Output of a DFT surrogate (not first-principles results)

- TaO<sub>5</sub>V (space group C2): ML-r2SCAN formation energy from the elements -2.78 eV/atom
- K<sub>3</sub>YbV<sub>2</sub>O<sub>8</sub> (space group C2/m): ML-r2SCAN formation energy from the elements -2.75 eV/atom
- Y<sub>3</sub>Fe<sub>3</sub>Ge<sub>8</sub>Rh<sub>3</sub>W (space group Pnnm): ML-r2SCAN formation energy from the elements -0.54 eV/atom
- Pd<sub>6</sub>CeLi (space group P4/mmm): ML-r2SCAN formation energy from the elements -0.58 eV/atom